Estimates for ideal, clean interfaces

I4/mmm Mn3Ga(001) on P4/nmm SnO(001) / ML-r²SCAN+rVV10 (remark: this method failed a lab check: work of separation) / separation work: 1.3 J m⁻²
hexagonal YGa2 (0001) on top of tetragonal Hf3Si2 (100) / ML-r²SCAN+rVV10 / separation work: 2.9 J m⁻²
orthorhombic Na2PtO2 (010) on top of cubic InSb (100) / ML-r²SCAN+rVV10 / separation work: 0.8 J m⁻²
tetragonal CoPt (001) on top of hexagonal NbSi2 (10-11) / ML-r²SCAN+rVV10 / separation work: 4.4 J m⁻²
rhombohedral NaScO2 (10-14) on top of orthorhombic Ca3GeO (121) / ML-r²SCAN+rVV10 / separation work: 0.6 J m⁻²
Ti-ended Ti2SnC (0001) (211 MAX type) with an Au (001) overlayer / ML-r²SCAN+rVV10 (remark: this method has passed no lab check, and failed one on pairs that react) / ideal work of separation (W_sep): 4.3 J m⁻²
Pnnm RuSb2(110) on Fm-3m Cs2GeF6(110) / ML-r²SCAN+rVV10 / separation work: 0.4 J m⁻²
orthorhombic Bi2SiO5 (100) on top of cubic CuBr (110) / ML-r²SCAN+rVV10 / separation work: 0.8 J m⁻²
orthorhombic HfSi (210) on top of olivine-type BeAl2O4 (101) / ML-r²SCAN+rVV10 (remark: this method failed a lab check: work of separation) / separation work: 1.5 J m⁻²
fcc Rh (100) on top of tetragonal ZnGa2Se4 (001) / ML-r²SCAN+rVV10 (remark: this method failed a lab check: work of separation) / separation work: 2.4 J m⁻²
P-6m2 InSe(0001) on P63/mmc K3Sb(10-10) / ML-r²SCAN+rVV10 / separation work: 0.3 J m⁻²
I4/mcm Ta2Ni(110) on P63mc CdS(0001)A / ML-r²SCAN+rVV10 (remark: this method failed a lab check: work of separation) / separation work: 2.9 J m⁻²
cubic KBr (110) on top of tetragonal InGaSb2 (100) [zincblende (110)] / ML-r²SCAN+rVV10 / separation work: 0.5 J m⁻²
delafossite PtCoO2 (0001) on top of orthorhombic Sr2SnS4 (100) / ML-r²SCAN+rVV10 (remark: this method failed a lab check: work of separation) / separation work: 2.3 J m⁻²
monoclinic Ir4Si5 (001) on top of hexagonal VB2 (10-12) / ML-r²SCAN+rVV10 / separation work: 4.1 J m⁻²
Fm-3m Cs2ZrCl6(100) on I23 Bi12SiO20(100) / ML-r²SCAN+rVV10 / separation work: 0.3 J m⁻²
Cmcm HfGe2(010) on C2/c BiVO4(010) / ML-r²SCAN+rVV10 (remark: this method failed a lab check: work of separation) / separation work: 2.1 J m⁻²
α-Ta (100) on top of monoclinic NbSb2 (10-1) / ML-r²SCAN+rVV10 / separation work: 2.8 J m⁻²
Im-3m Na(110) on P21/m HfS3(001) / ML-r²SCAN+rVV10 (remark: this method failed a lab check: work of separation) / separation work: 1.2 J m⁻²
Fm-3m Au(110) on Ia-3 Ho2O3(110) / ML-r²SCAN+rVV10 (remark: this method failed a lab check: work of separation) / separation work: 1.2 J m⁻²
L21 Co2FeSi (111) on top of orthorhombic Zr3AlN (001) / ML-r²SCAN+rVV10 / separation work: 4.3 J m⁻²
β-W (100) on top of orthorhombic Ru4Si3 (001) / ML-r²SCAN+rVV10 / separation work: 5.2 J m⁻²
hexagonal Zr (10-10) on top of cubic CoSi (100) / ML-r²SCAN+rVV10 / separation work: 4.1 J m⁻²
TiC (001) (rock salt type) with a Zn (0001) overlayer / ML-r²SCAN+rVV10 (remark: this method has passed no lab check, and failed one on pairs that react) / ideal work of separation (W_sep): 1.8 J m⁻²